These calculated values have been blurred a little, so none is exact

According to approximate HSE06, Zr on the Si site paired with Ga on the Si site in α-quartz silicon(IV) oxide [P3_221] (remark: the host may rearrange around Ga_Si–Zr_Si(+1)) has an ε(0/+1) − Ev of 0.21 eV.
According to approximate HSE06, Ta on the Sn site paired with Al on the Sn site in rutile tin(IV) oxide has an association energy (neutral defects, energy cost of separating the pair) of 3.06 eV.
According to approximate HSE06, Mg on Ga's site next to Si on Ga's site in beta-Ga2O3 [C2/m] has an association energy ((Mg_Ga-Si_Ga)[0] formed from Mg_Ga[−1] + Si_Ga[+1], energy cost of separating the pair) of 0.5 eV.
According to approximate HSE06, Ge on Al's site next to interstitial N in wurtzite AlN [P63mc] has an association energy ((Ge_Al-N_i)[0] formed from Ge_Al[+1] + N_i[−1], energy cost of separating the pair) of 0.84 eV.
According to approximate r2SCAN, Ru_i diffusion in zinc-blende gallium monophosphide (doubly positive) (remark: At the highest saddle the closed shell isn't the lowest electronic state; If the spin changes on the way, to 2 unpaired electrons, the barrier in r2SCAN in the smaller cell could be as low as 1.57 eV) has an energy barrier for three-dimensional migration of 1.79 eV.
At the approximate r2SCAN level, Zr migration by the interstitial mechanism in BN [P63/mmc] (hexagonal, charge +2, unpaired electrons: 2) shows an Em in the (0 0 1) plane of 0.83 eV.
At the approximate HSE06 level, the H interstitial paired with Ca on the Al site in α-aluminum(III) oxide shows an association energy ((Ca_Al-H_i)[0] formed from Ca_Al[−1] + H_i[+1], energy cost of separating the pair) of 0.95 eV.
According to approximate HSE06, Mg on the Hf site paired with La on the Hf site in monoclinic hafnium(IV) oxide (remark: the host may rearrange around La_Hf–Mg_Hf(0)) has an association energy (neutral defects, energy cost of separating the pair) of 1.01 eV.
At the approximate HSE06 level, an antimony–gallium divacancy in zinc-blende gallium(III) antimonide (remark: v_Sb can rearrange into a lower defect) shows an association energy ((Va_Ga-Va_Sb)[−2] formed from Va_Ga[−3] + Va_Sb[+1], energy cost of separating the pair) of 1.7 eV.
At the approximate HSE06 level, Si on the As site paired with Si on the As site in ZB gallium monoarsenide shows an association energy ((Si_As-Si_As)[−1] formed from Si_As[−1] + Si_As[−1] + h⁺, energy cost of separating the pair) of 0.38 eV.
At the approximate HSE06 level, O on the S site paired with N on the S site in 2H-tungsten(IV) sulfide shows an association energy (Fermi energy at mid-gap, energy cost of separating the pair) of 0.31 eV.
According to approximate HSE06, W on the Zr site in monoclinic zirconium(IV) oxide [P2_1/c] has an ε(0/+1) − Ev of 3.62 eV.
At the approximate HSE06 level, W on the Hf site paired with Si on the Hf site in hafnium zirconate [Pc] (ordered alloy) shows an association energy (Fermi level at the host's own trapped hole's level, energy cost of separating the pair) of 0.46 eV.
According to approximate HSE06, C on Ga's site next to interstitial F in wurtzite GaN [P63mc] (remark: C_Ga–F_i(+2) can rearrange into a lower defect; C_Ga–F_i can rearrange into a lower defect; F_i can rearrange into a lower defect) has an association energy ((C_Ga-F_i)[+2] formed from C_Ga[+1] + F_i[+1], energy cost of separating the pair) of 0.7 eV.
According to approximate HSE06, Mo on W's site next to O on Se's site in 2H-WSe2 [P63/mmc] has an association energy ((Mo_W-O_Se)[0] formed from Mo_W[0] + O_Se[0], energy cost of separating the pair) of -0.32 eV.
At the approximate r2SCAN level, P migration by the interstitial mechanism in SiC [F-43m] (3C, charge +1, unpaired electrons: 2) (remark: If the spin changes on the way, to 0 unpaired electrons, the barrier in HSE06 could be as low as 2.20 eV) shows an energy barrier for three-dimensional migration of 2.1 eV.